# Predictions of a model fitted to DFT for real and hypothetical materials

Calculations on KTa0.5Sb0.5O3/AgTa0.25Sb0.75O3 grown on SrTiO3(001) with an ML model of a dielectric-dependent hybrid + spin-orbit coupling (remark: this method failed a lab check) yield a band offset CBM(AgTa0.25Sb0.75O3) − CBM(KTa0.5Sb0.5O3) of -2.2 eV.

Calculations on Ga(010) in contact with ZrSi2(001) with ML-r2SCAN+rVV10 (remark: this method failed a lab check) yield an interfacial cleavage energy of 2.0 J m⁻².

With ML-r2SCAN with hybrid band edges, we obtain for a film of Sn0.9Hf0.1O2 on SiGe (remark: a learned potential made the glass; this method failed a lab check) a conduction band offset (CBO, Sn0.9Hf0.1O2 relative to SiGe) of -1.0 eV.

With ML-r2SCAN+rVV10, we obtain for Mg4Sn5Bi3F27 in Cc a CBM effective mass of 2.7 m_e.